The numbers that follow are not calculations or measurements: all are machine-learned estimates of what the specified method would give. Some random noise has been added.

For In(101) on Hf-ended SrHfO3(101) (orthorhombic perovskite structure) with 12.8 atoms of Al per square nanometre where the two meet (remark: not checked against measurements), the work of separation (relaxed, with the impurity staying on whichever surface gives the lower energy) at the ML-estimated r2SCAN level of theory is 1.08 J/m2.
According to ML-estimated HSE06, the complex binding energy (sum of the two neutral formation energies minus that of the neutral pair) for the N_S substitutional defect immediately neighbouring interstitial Au in MoS2 (P63/mmc) equals 1.4 eV.
Q: What is the ML-estimated r2SCAN segregation energy per dopant atom for vanadium at an interstitial site located at the Si(111)/Hf3Si2 boundary (remark: an idealized interface)? A: about -2.42 eV.
As for the first-neighbour pair formed by the Cu interstitial and Mn substituting for B in zinc-blende BAs, the neutral-pair binding energy (positive when the pair is more stable than its separate neutral parts) with ML-estimated HSE06 comes out at 2.4 eV.
According to ML-estimated HSE06, the pair binding strength (energy by which the neutral pair lies below its separate neutral constituents) for the P_Ge substitutional defect and the Ni interstitial on neighbouring sites in Ge equals 0.41 eV.
The ML-estimated HSE06 prediction for the pair binding strength (energy by which the neutral pair lies below its separate neutral constituents) of the 1NN complex of a vacancy left by a missing Si atom with an interstitial Ta atom in Si is about 2.78 eV.
With the ML-estimated HSE06 functional, the pair binding energy for an extra N atom between lattice sites directly beside Cd on the Ge sublattice in SiGe, ordered as zinc blende (the real alloy is random) (remark: all defects neutral) works out to 1.94 eV.
The table lists the ML-estimated HSE06 defect binding energy (pair and separate parts all uncharged, positive means bound) for substitutional Pt adjacent to the Br-on-Si substitution in Si (Fd-3m) as 2.2 eV.
ML-estimated HSE06 | the 1NN complex of one S atom in place of a host O atom with one Ni atom in an interstitial position in bixbyite In2O3 | pair binding energy (neutral charge states, negative if unbound) | 0.63 eV
For reference, the ML-estimated r2SCAN interfacial work of separation (both surfaces relaxed, impurity retained by the one that binds it more strongly) for the Co(0001)/CrB-type VB(111) boundary decorated with a sheet density of 1.4e15 N atoms per cm² (remark: not checked against measurements) is about 2.8 J/m².
As for the nearest-neighbour pair of Mn substituting for B and a vacancy on the B sublattice in BN (P63/mmc), the neutral binding energy (referenced to the two isolated neutral defects, positive if pairing is favoured) with ML-estimated HSE06 comes out at about 2.8 eV.
The work of separation obtained with ML-estimated r2SCAN+rVV10 for the W(110)/MnP-type PtSi(111) boundary decorated with H at an areal density of 11.3 nm^-2 (remark: this method has passed no lab check, and failed one on pairs that react) is 2.3 J/m².
The ML-estimated HSE06 value of the binding energy (separated minus paired, all defects neutral) for the Mn-on-Si substitution with a substitutional Ca atom as its nearest neighbour in silicon is 1.9 eV.
Within ML-estimated r2SCAN, the dopant segregation energy (best interface site relative to the semiconductor interior, negative if the interface is preferred) for the Ta2B/Si(111) interface with interstitial Hf (remark: an idealized interface) comes to -3.17 eV.
Based on ML-estimated r2SCAN, the relaxed adhesion energy (work per area to split the interface, minimized over which surface keeps the impurity) for orthorhombic perovskite-type LaScO3(001) covered first with H impurities at 1.1e15 cm⁻² and then with Mo(110) (remark: not checked against measurements) is estimated at 0.82 J/m².
When the 1NN complex of the Ta_Si substitutional defect with substitutional Al in silicon is treated with ML-estimated HSE06, the pairing energy (isolated neutral defects minus neutral pair, positive if bound) is 0.8 eV.
